Surrogate-model predictions for real and hypothetical materials (not calculations).

Calculations on the cubic SrZrO3(110)/CdZnTe2(100) [zincblende (110)] heterojunction, coincidence cell 2 with ML-r2SCAN+rVV10 with HSE06 band edges yield a valence band offset Ev(SrZrO3) − Ev(CdZnTe2) of -2.56 eV. With ML-r2SCAN+rVV10 with HSE06 band edges, we obtain for R-3m RbLuS2(10-14) on Pm-3m KTaO3(110) a valence band offset Ev(RbLuS2) − Ev(KTaO3) of 2.73 eV. Calculations on the GaP(111)B/BaSnO3(100) heterojunction, coincidence cell 2 with ML-r2SCAN+rVV10 with HSE06 band edges yield a valence band offset Ev(GaP) − Ev(BaSnO3) of 1.79 eV. Calculations on the cubic CuI(110)/AlF3(11-20) heterojunction, coincidence cell 2 with ML-r2SCAN+rVV10 with HSE06 band edges yield a valence band offset Ev(CuI) − Ev(AlF3) of 7.04 eV. With ML-r2SCAN+rVV10 with HSE06 band edges, we obtain for the hexagonal CdS(10-10)/Si(100) heterojunction, coincidence cell 4 a valence band offset Ev(CdS) − Ev(Si) of -1.35 eV. With ML-r2SCAN+rVV10 with HSE06 band edges, we obtain for the MgGeN2(010)/K3P(10-10) heterojunction a valence band offset Ev(MgGeN2) − Ev(K3P) of -2.18 eV. With ML-r2SCAN+rVV10 with HSE06 band edges, we obtain for the MgAs4(100)/IrP3(110) heterojunction a valence band offset Ev(MgAs4) − Ev(IrP3) of -0.97 eV. Calculations on F-43m YPtSb(100) on P4/nmm LaOF(001) with ML-r2SCAN+rVV10 with HSE06 band edges yield a valence band offset Ev(YPtSb) − Ev(LaOF) of 3.99 eV. With ML-r2SCAN+rVV10 with HSE06 band edges, we obtain for the CdZnTe2(112) [zincblende (110)]/Si(100) heterojunction, coincidence cell 2 a valence band offset Ev(CdZnTe2) − Ev(Si) of -0.37 eV. With ML-r2SCAN+rVV10 with HSE06 band edges, we obtain for the AgAlO2(11-20)/BAs(110) heterojunction a valence band offset Ev(AgAlO2) − Ev(BAs) of -2.02 eV. With ML-r2SCAN+rVV10 with HSE06 band edges, we obtain for the K2PdCl6(110)/Li2Te(110) heterojunction a valence band offset Ev(K2PdCl6) − Ev(Li2Te) of -1.77 eV. Calculations on the CdP2(100)/ZnCr2O4(100) heterojunction with ML-r2SCAN+rVV10 with HSE06 band edges yield a valence band offset Ev(CdP2) − Ev(ZnCr2O4) of 1.38 eV. With ML-r2SCAN+rVV10 with HSE06 band edges, we obtain for the Cs2PbCl6(100)/LiBr(100) heterojunction a valence band offset Ev(Cs2PbCl6) − Ev(LiBr) of -0.43 eV. With ML-r2SCAN+rVV10 with HSE06 band edges, we obtain for P4/nmm Ba2OTe(001) on P63mc CdS(11-20) a valence band offset Ev(Ba2OTe) − Ev(CdS) of 0.67 eV. With ML-r2SCAN+rVV10 with HSE06 band edges, we obtain for Cmce BaB2Se6(001) on Fm-3m Ba2MgWO6(100) a valence band offset Ev(BaB2Se6) − Ev(Ba2MgWO6) of 1.11 eV. With ML-r2SCAN+rVV10 with HSE06 band edges, we obtain for the CaZrO3(010)/CeO2(111) heterojunction a valence band offset Ev(CaZrO3) − Ev(CeO2) of 0.01 eV. Calculations on P63/mmc InGaO3(11-20) on Pnma Sb2S3(100) with ML-r2SCAN+rVV10 with HSE06 band edges yield a valence band offset Ev(InGaO3) − Ev(Sb2S3) of -1.92 eV. With ML-r2SCAN+rVV10 with HSE06 band edges, we obtain for the CdCN2(11-20)/Y2MoO6(100) heterojunction, coincidence cell 2 a valence band offset Ev(CdCN2) − Ev(Y2MoO6) of 1.33 eV. With ML-r2SCAN+rVV10 with HSE06 band edges, we obtain for the TiO2(112) [I41/amd]/K2S3(110) heterojunction a valence band offset Ev(TiO2) − Ev(K2S3) of -2.90 eV. Calculations on the Ac2O3(01-11)/ZnO(11-20) heterojunction with ML-r2SCAN+rVV10 with HSE06 band edges yield a valence band offset Ev(Ac2O3) − Ev(ZnO) of 0.13 eV. With ML-r2SCAN+rVV10 with HSE06 band edges, we obtain for the Cu2ZnGeS4(110)/RbLuSe2(10-14) heterojunction a valence band offset Ev(Cu2ZnGeS4) − Ev(RbLuSe2) of -0.38 eV. Calculations on Pnma Nd2S3(101) on F-43m BAs(110) with ML-r2SCAN+rVV10 with HSE06 band edges (remark: 4f levels left out) yield a valence band offset Ev(Nd2S3) − Ev(BAs) of -0.75 eV. Calculations on Pnnm OsSb2(010) on P-3m1 MgBe2N2(10-11) with ML-r2SCAN+rVV10 with HSE06 band edges yield a valence band offset Ev(OsSb2) − Ev(MgBe2N2) of 0.09 eV. Calculations on the Ta3N5(110)/monoclinic ZrO2(11-1) heterojunction with ML-r2SCAN+rVV10 with HSE06 band edges yield a valence band offset Ev(Ta3N5) − Ev(ZrO2) of 1.77 eV. With ML-r2SCAN+rVV10 with HSE06 band edges, we obtain for the BaSe(100)/Sb2Te3(0001) heterojunction, coincidence cell 2 a valence band offset Ev(BaSe) − Ev(Sb2Te3) of -0.33 eV. Calculations on the Rb2O(111)/InSe(0001) [P63/mmc] heterojunction with ML-r2SCAN+rVV10 with HSE06 band edges yield a valence band offset Ev(Rb2O) − Ev(InSe) of 0.72 eV. Calculations on the LaYO3(001)/MgB9N(0001) heterojunction with ML-r2SCAN+rVV10 with HSE06 band edges yield a valence band offset Ev(LaYO3) − Ev(MgB9N) of -2.45 eV. Calculations on I4/mmm Bi2O2Te(103) on P-3m1 CaMg2N2(0001) with ML-r2SCAN+rVV10 with HSE06 band edges yield a valence band offset Ev(Bi2O2Te) − Ev(CaMg2N2) of 0.19 eV. Calculations on the TiO2(100) [P42/mnm]/In2O3(100) heterojunction with ML-r2SCAN+rVV10 with HSE06 band edges yield a valence band offset Ev(TiO2) − Ev(In2O3) of 0.20 eV. Calculations on the NaScO2(10-14)/BaMg2As2(0001) heterojunction with ML-r2SCAN+rVV10 with HSE06 band edges yield a valence band offset Ev(NaScO2) − Ev(BaMg2As2) of -2.99 eV. Calculations on P4mm BaTiO3(110) on Fm-3m BaO(100) with ML-r2SCAN+rVV10 with HSE06 band edges yield a valence band offset Ev(BaTiO3) − Ev(BaO) of -1.73 eV. Calculations on Cmc21 Zn2PN3(100) on Cmcm BaCu4S3(011) with ML-r2SCAN+rVV10 with HSE06 band edges yield a valence band offset Ev(Zn2PN3) − Ev(BaCu4S3) of -1.18 eV.